formula	space group	functional	total infrared intensity [km/mol]
LaC6N9	Cmcm	ML-r²SCAN	12680
Ca(BC4N4)2·3H2O	P-1	ML-r2SCAN+rVV10 and r2SCAN	10292